Neural-network predictions for known or invented materials

Q: What does ML-DFT (r2SCAN) give for Cd2InO5B (Pbam)?
A: The wavenumber of the most intense infrared band is 1217 cm^-1.

Q: What does ML-r2SCAN+rVV10 and r2SCAN give for YHBr2 (P63/mmc)?
A: The wavenumber of the most intense infrared band is 950 cm^-1.

Q: What does ML-DFT (r2SCAN) give for ZrBiSbO6 (P-31c)?
A: The wavenumber of the most intense infrared band is 345 cm^-1.

Task: estimate the ML-DFT (r2SCAN) result for Na7B3Pb3Se14 (P2221).
Answer: wavenumber of the most intense infrared band 603 cm^-1

Q: What does ML-r2SCAN+rVV10 and r2SCAN give for PtTl2Cl4 (P4/mmm)?
A: The wavenumber of the most intense infrared band is 267 cm^-1.

Q: What does ML-r2SCAN+rVV10 and r2SCAN give for Y2Rb3Br9 (R-3c)?
A: The wavenumber of the most intense infrared band is 224 cm^-1.

Task: estimate the ML-DFT (r2SCAN) result for Al4Sr3H8Cl10 (C2/c).
Answer: wavenumber of the most intense infrared band 1121 cm^-1

Task: estimate the ML-DFT (r2SCAN) result for Ag2La2O2SeS (P4mm).
Answer: wavenumber of the most intense infrared band 278 cm^-1

Q: What does ML-r2SCAN+rVV10 and r2SCAN give for Pb2PtBa2Se7 (P-421m)?
A: The wavenumber of the most intense infrared band is 146 cm^-1.

Task: estimate the ML-r2SCAN+rVV10 and r2SCAN result for Ca2SiTe2S2 (P21/m).
Answer: wavenumber of the most intense infrared band 461 cm^-1

Q: What does ML-DFT (r2SCAN) give for ZnCa2As4P2O6 (P-1)?
A: The wavenumber of the most intense infrared band is 788 cm^-1.

Q: What does ML-r2SCAN+U and HSE06 give for SrZn2F6 (P-31m)?
A: The wavenumber of the most intense infrared band is 329 cm^-1.

Q: What does ML-r2SCAN+U+rVV10 and HSE06 give for Cr2Sr3O5Br2 (P1)?
A: The wavenumber of the most intense infrared band is 500 cm^-1.

Task: estimate the ML-r2SCAN and PBEsol+U result for MnThS3 (Cmcm).
Answer: wavenumber of the most intense infrared band 179 cm^-1

Q: What does ML-r2SCAN+rVV10 and r2SCAN give for ArGa8Se8S6 (P1)?
A: The wavenumber of the most intense infrared band is 283 cm^-1.

Q: What does ML-DFT (r2SCAN) give for K2ThV2O8 (I41/amd)?
A: The wavenumber of the most intense infrared band is 769 cm^-1.

Task: estimate the ML-DFT (r2SCAN) result for K3LuP2O8 (P-3m1).
Answer: wavenumber of the most intense infrared band 1022 cm^-1

Task: estimate the ML-DFT (r2SCAN) result for Li3B6O10I (R3m).
Answer: wavenumber of the most intense infrared band 1052 cm^-1

Q: What does ML-DFT (r2SCAN) give for C6H4F8N2P4 (P-1)?
A: The wavenumber of the most intense infrared band is 1118 cm^-1.

Task: estimate the ML-DFT (r2SCAN) result for BaSiN2 (Cmce).
Answer: wavenumber of the most intense infrared band 820 cm^-1

Task: estimate the ML-DFT (r2SCAN) result for CaBaO2 (Pnma).
Answer: wavenumber of the most intense infrared band 246 cm^-1

Q: What does ML-DFT (r2SCAN) give for CdIrNaH6 (F-43m)?
A: The wavenumber of the most intense infrared band is 1984 cm^-1.

Task: estimate the ML-r2SCAN and HSE06 result for Sr3H8 (P21/c).
Answer: wavenumber of the most intense infrared band 648 cm^-1

Task: estimate the ML-r2SCAN+rVV10 and HSE06 result for C14H8MgF4N4O4 (P-1).
Answer: wavenumber of the most intense infrared band 2207 cm^-1

Q: What does ML-DFT (r2SCAN) give for Sb2P2O7Cl2 (C2/m)?
A: The wavenumber of the most intense infrared band is 1036 cm^-1.

Task: estimate the ML-DFT (r2SCAN) result for Y5Tm3O12 (P1).
Answer: wavenumber of the most intense infrared band 329 cm^-1

Q: What does ML-DFT (r2SCAN) give for InSbO4 (Pnc2)?
A: The wavenumber of the most intense infrared band is 505 cm^-1.

Q: What does ML-r2SCAN+U and HSE06 give for NiCrO7Se (R-3m)?
A: The wavenumber of the most intense infrared band is 864 cm^-1.

Task: estimate the ML-r2SCAN+rVV10 and r2SCAN result for Sb2SKr3O4F14 (P21).
Answer: wavenumber of the most intense infrared band 1008 cm^-1

Task: estimate the ML-r2SCAN+U and HSE06 result for Cd4Al3CrSiBO14 (P1).
Answer: wavenumber of the most intense infrared band 898 cm^-1

Task: estimate the ML-PBEsol+U result for double perovskite PtMgLa2O6.
Answer: wavenumber of the most intense infrared band 507 cm^-1

Q: What does ML-DFT (r2SCAN) give for wallisite (CuPbTlAs2S5)?
A: The wavenumber of the most intense infrared band is 263 cm^-1.